VCr3Ni2Te2Se7 [P-1] | ML-r2SCAN+rVV10 (remark: without LO-TO splitting) | highest zone-center phonon: 281 cm⁻¹
Sc2CoAs [P21/m] | ML-r2SCAN | shear modulus: 57 GPa
Mn-Fe-Ni-Sn compound MnFeNiSn [F-43m] | ML-r2SCAN | plasma frequency: 4.93 eV
amorphous Ta42Ti37Ge21 oxide | ML-r2SCAN+rVV10 (remark: a learned potential made the glass) | density: 5.67 g/cm³